Machine-learning estimates, not calculations

| Compound | Theory | Remark | Work of separation W_sep [J/m²] |
|---|---|---|---|
| Au(001) on Nb2O5(100) (B-type pentoxide structure) | surrogate r2SCAN+rVV10 | this method failed a lab check: a work of adhesion's change between two substrates | 0.68 |